Learned estimates of DFT results for possibly hypothetical materials (not simulated directly).

| compound | method | remark | static dielectric constant |
|---|---|---|---|
| amorphous Ge26Sb15Te26Se33 | ML-r²SCAN | a learned potential made the glass | 23 |
| amorphous As40Hf32Si28 | ML-r²SCAN | a learned potential made the glass | 18 |